crystal, method, remark, electron barrier from the first layer into the second [eV]
"AlAsSb (50% Sb)/InAsP (68.75% P) heterostructure, pseudomorphic on GaAs(001)", ML-HSE06 with spin–orbit coupling, this method failed a lab check, -0.37
"InAs0.5625P0.3125Sb0.125/InP heterostructure, pseudomorphic on InAs(001)", ML-HSE06 with spin–orbit coupling, this method failed a lab check, 0.32
Al0.3125Ga0.6875As/In0.75Ga0.25P on In0.5625Ga0.4375As0.3125P0.6875(001), ML-HSE06 with spin–orbit coupling, this method failed a lab check, -0.22
"InGaAs (56.25% In)/In0.25Ga0.75As0.75Sb0.25 heterostructure, pseudomorphic on GaSb(001)", ML-HSE06 with spin–orbit coupling, this method failed a lab check, 0.13
"GaAsSb (81.25% Sb)/Al0.6875Ga0.3125As0.5Sb0.5 heterostructure, pseudomorphic on InP(001)", ML-HSE06 with spin–orbit coupling, this method failed a lab check, 0.27
"GaAsP (75% P)/ZnSeTe (18.75% Te) heterostructure, pseudomorphic on GaAs(001)", ML-HSE06 with spin–orbit coupling, this method failed a lab check, -0.02
"InGaAs (87.5% In)/InAsP (75% P) heterostructure, pseudomorphic on GaSb(001)", ML-HSE06 with spin–orbit coupling, this method failed a lab check, 0.36
"GeSn (9.375% Sn)/Zn0.25Mg0.75S0.875Te0.125 heterostructure, pseudomorphic on GaAs(001)", ML-HSE06 with spin–orbit coupling, this method failed a lab check, 0.43
"AlPSb (50% Sb)/InAlAs (50% In) heterostructure, pseudomorphic on InAs(001)", ML-HSE06 with spin–orbit coupling, this method failed a lab check, -0.17
In0.5Ga0.5P/Al0.375Ga0.625As0.0625P0.9375 on AlP0.9375Sb0.0625(001), ML-HSE06 with spin–orbit coupling, this method failed a lab check, -0.16
GaAs0.625P0.375/Si0.71875Ge0.28125 on GaAs(110), ML-HSE06 with spin–orbit coupling, this method failed a lab check, -0.39
"AlSb/GaPSb (75% Sb) heterostructure, pseudomorphic on InP(001)", ML-HSE06 with spin–orbit coupling, this method failed a lab check, -0.08